(010) Rb3AsSe4 surface [Pnma], from the bulk band edges by ML-r²SCAN+rVV10 → E_vac − E_VBM 4.04 eV